Compound & Symmetry & Functional & Δn(589 nm) \\
\hline
TlSc3S6 (thallium scandium sulfide) & C2/m, No. 12 & ML-r²SCAN+U shifted to the HSE06 gap & 0.223 \\